Estimates, from a fitted model

Columns: ML-estimated bandgap [eV]; ML-estimated shear modulus [GPa]; ML-estimated thermal conductivity k [W/(m K)]
Mg0.84Zn0.16Ga2O4 5.25 87 9.4
Na3ZnBi5O10 2.80 24.6 1.09
Ag2BaSiS4 2.40 18.7 0.54
Al0.66In0.34P 2.36 41.9 16.6
Tl3Dy2CsS5 2.16 19.9 0.74
Ni0.3Cd0.7O 2.19 53 5.4
P4/nmm Li0.9Ag0.1HO 4.50 15.0 3.71
spinel ZnSc2O4 5.06 79 8.3
C2/m InCe2Se4Cl 1.58 25.8 0.92
BeP4Rh2S14 1.78 17.4 4.96
Ba3Sb2 0.81 15.2 0.95
As4Ba2In4Sb3Sr6 0.73 22.8 0.76
Pnma HfFe2S5 0.69 35.4 2.92
K5TbSb2PdS10 1.62 13.5 0.80
La3O7Ta 4.29 70 1.32
Cr2Sb8Sr6Zn3 0.34 24.5 1.17